These calculated values have been blurred a little, so none is exact.

At the approximate DFT (r2SCAN) level, the lowest energy found relative to the nearest pair (charge 0, 4.04 Å apart) for the F–La complex (FO–LaHf) in zircon-type HfSiO4 is about 0.29 eV.
The approximate hybrid DFT (HSE06) number for the transition level below conduction band (0/-1) of a Ti-for-Si substitution (TiSi) in β-Si3N4 is 2.2 eV.
Next is CdCl2 on In2Se3-oct, where approximate r²SCAN+rVV10 with HSE06 band edges puts the electron barrier from the lower sheet into the upper at 1.3 eV.
Property: lowest energy found relative to the nearest pair (charge +3, 4.26 Å apart); system: Nb on Sn's site next to a vacancy of O in rutile SnO2 (P42/mnm); approximate DFT (r2SCAN) value: -0.15 eV.
For a system consisting of B incorporated on Ga or In sites at the In0.5Ga0.5As/InP(001) heterojunction interface (1.43 × 10¹⁴ atoms per square centimeter), the approximate DFT (r2SCAN) energy relative to the main interface site (in place of In, in the first atomic layer of InP) is 0.05 eV.
Estimated work of separation for TiO2(110) (P4_2/mnm) on rhombohedral RbLaO2(10-14) (approximate r²SCAN+rVV10): about 1.1 J/m².
The approximate r²SCAN (VASP, relaxed, spin orbit: False) functional places the segregation energy from the bulk for the In_Si defect coordinated to 1 Ti and 4 Si at site 2 in plane 2 of Si/a-Ti0.50Si0.50 junction sample 23 at about -0.98 eV.
According to approximate r²SCAN+rVV10, the work of separation for cubic CoSi2(110) on monoclinic ZnAs2(100) (remark: this method failed a lab check: work of separation) equals about 1.24 J/m².
In this work, the segregation energy (from the interior of GaAs) for Al incorporated on Ga or In sites at the In0.5Ga0.5P/GaAs(001) heterojunction interface (1.56 × 10¹⁴ atoms per square centimeter) at the approximate DFT (r2SCAN) level is -0.1 eV.
The value we adopt for the approximate r²SCAN (VASP, on a learned potential's structure, coarse mesh) segregation energy per defect of a Σ11(113) grain boundary in Rh with Si in hole 1 is -0.3 eV.
